Compound, Space group, System, Theory, Remark, Result
Fe3Si on β-Ga2O3(001), -, -, ML-r2SCAN with HSE06 band edges, this method failed a lab check, n-type barrier height 0.52 eV
Ra5V4S15, P-3m1, -, ML-r2SCAN, -, optical dielectric constant calculated with r2SCAN 7.25
monoclinic CoMnIn₂O₆, P2₁/c, -, ML-r2SCAN+U and PBEsol+U, -, ε_inf 7.88
cubic CuSc₂Te₄, Fd3̄m, -, ML-r2SCAN, -, predicted E_gap 0.00 eV
YMnGeO5, P-1, -, ML-r2SCAN+U, -, average electron effective mass 2.9 m0
orthorhombic Mn₂Nb₆GaNiPt, Cmm2, -, ML-r2SCAN, -, K_0 173 GPa
P6₃/mmc Nb₂GaC(0001) on a Fm3̄m LiH(100) substrate, -, -, ML-r2SCAN+rVV10 with HSE06 band edges, this method failed a lab check, n-type barrier height 0.46 eV
BL MnBr₂, -, -, ML-r2SCAN+rVV10, this method failed a lab check, interlayer separation energy 0.195 J m⁻²
Ra2ZnAs2, Ibam, -, ML-r2SCAN+rVV10, -, predicted E_gap 0.91 eV
tetragonal Ca₄LaBiTe₄, I4/m, "interstitial calcium (Caᵢ) diffusion, ion charge: 1, path: the easiest", ML-r2SCAN on a learned potential's paths, -, E_m 0.76 eV
Immm Na₂PtO₂(010)/P4̄m2 InGaAs₂(100) [zincblende (110)] stack, -, -, ML-r2SCAN+rVV10, this method failed a lab check, work of interfacial separation 0.74 J m⁻²
tetragonal thorium chloride, I4₁/amd, point defect Mo(Th), ML-r2SCAN+rVV10 with HSE06 band edges, further charges may be stable, donor level (0/+1) above E_v 1.46 eV